Task: estimate the ML-r²SCAN result for the neutral Sr vacancy (V(Sr)) in Sr3TaTi3Si2Bi3O20 (space group C2) (Sr-rich growth conditions).
Answer: defect formation energy 9.92 eV

Q: What does ML-r²SCAN give for the neutral Ir vacancy (V(Ir)) in MgIr2Ge (space group Cmcm) (Ir-rich growth conditions)?
A: The defect formation energy is 0.56 eV.

Q: What does ML-r2SCAN+U give for the neutral O vacancy (V(O)) in Mn2NiSiO5 (space group C2/m) (O-rich growth conditions)?
A: The defect formation energy is 5.15 eV.

Q: What does ML-r²SCAN give for the neutral Ta vacancy (Vac(Ta)) in TaVRu2 (space group I4/mmm) (Ta-rich growth conditions)?
A: The defect formation energy is 2.34 eV.

Q: What does ML-r²SCAN give for the neutral F vacancy (V(F)) in barium hexafluorohafnate (BaHfF6) (space group P2_1/c) (F-rich growth conditions)?
A: The defect formation energy is 6.53 eV.

Task: estimate the ML-r²SCAN result for the neutral Sr vacancy (V(Sr)) in Sr4Pt3Au (space group Pmm2) (Sr-rich growth conditions).
Answer: defect formation energy 3.00 eV

Q: What does ML-r²SCAN give for the neutral W vacancy (V(W)) in Rb2GeMoWO9 (space group C2) (W-rich growth conditions)?
A: The defect formation energy is 13.48 eV.

Q: What does ML-r²SCAN give for the neutral Ti vacancy (V(Ti)) in BaSrTiO4 (space group C2/c) (Ti-rich growth conditions)?
A: The defect formation energy is 13.34 eV.

Q: What does ML-r²SCAN give for the neutral P vacancy (V(P)) in CaZn2P2 (space group Fddd) (P-rich growth conditions)?
A: The defect formation energy is 2.85 eV.

Q: What does ML-r²SCAN give for the neutral O vacancy (V(O)) in In7ErO12 (space group P-1) (O-rich growth conditions)?
A: The defect formation energy is 4.08 eV.

Task: estimate the ML-r²SCAN result for the neutral Ge vacancy (V(Ge)) in Sr3Al2Ge4 (space group C2/m) (Ge-rich growth conditions).
Answer: defect formation energy 1.47 eV

Task: estimate the ML-r²SCAN result for the neutral Ir vacancy (V(Ir)) in Ba2IrGe (space group R3m) (Ir-rich growth conditions).
Answer: defect formation energy 0.85 eV

Task: estimate the ML-r²SCAN result for the neutral N vacancy (V(N)) in Sr2Ce4HfN8 (space group I4/mmm) (N-rich growth conditions).
Answer: defect formation energy 1.58 eV

Q: What does ML-HSE06 give for a neutral O vacancy in Ba2MnGe2OS6 (space group P-421m) (O-rich)?
A: The defect formation energy is 3.39 eV.

Q: What does ML-r2SCAN+U give for the neutral O vacancy (V(O)) in ErIn4Co2NO12 (space group Fd-3m) (O-rich growth conditions)?
A: The defect formation energy is 1.96 eV.

Q: What does ML-r²SCAN give for the neutral Cs vacancy (V(Cs)) in Cs3Ge9Si14 (space group Pm-3) (Cs-rich growth conditions)?
A: The defect formation energy is 2.03 eV.

Task: estimate the ML-r2SCAN+rVV10 result for the neutral O vacancy (V(O)) in Ca2PO3N (space group Pnma) (O-rich growth conditions).
Answer: defect formation energy 5.27 eV

Q: What does ML-r2SCAN+rVV10 give for the neutral Te vacancy (V(Te)) in Na3Bi2ScTe6 (space group C2/m) (Te-rich growth conditions)?
A: The defect formation energy is 2.42 eV.

Q: What does ML-r²SCAN give for a neutral N vacancy in LuZrN2 (space group R-3m) (N-rich)?
A: The defect formation energy is 4.34 eV.

Task: estimate the ML-r²SCAN result for the neutral B vacancy (V(B)) in HfB2O5 (space group C2/c) (B-rich growth conditions).
Answer: defect formation energy 9.57 eV

Task: estimate the ML-r²SCAN result for a neutral O vacancy in InAsO4 (space group I-4) (O-rich).
Answer: defect formation energy 2.50 eV

Q: What does ML-r²SCAN give for a neutral K vacancy in K4SrNp3O12 (space group Im-3m) (K-rich)?
A: The defect formation energy is 4.11 eV.

Q: What does ML-r²SCAN give for the neutral Cr vacancy (V(Cr)) in Mn2Cr7Au3 (space group Fmmm) (Cr-rich growth conditions)?
A: The defect formation energy is 1.15 eV.

Q: What does ML-r²SCAN give for the neutral O vacancy (V(O)) in YbCu10P9O35 (space group P4/nmm) (O-rich growth conditions)?
A: The defect formation energy is 1.77 eV.